# Neural-network predictions for possibly hypothetical materials

Task: estimate the ML-hybrid DFT (HSE06) result for Y vacancy in YCrN3 (space group P1) (remark: further charges may be stable).
Answer: (0/-) thermodynamic transition level above the valence band edge 1.04 eV

Task: estimate the ML-hybrid DFT (HSE06) result for a N<sub>O</sub> center in FeVO<sub>4</sub> (space group I-4, tetragonal) (remark: further charges may be stable).
Answer: (0/-) thermodynamic transition level above the valence band edge 2.35 eV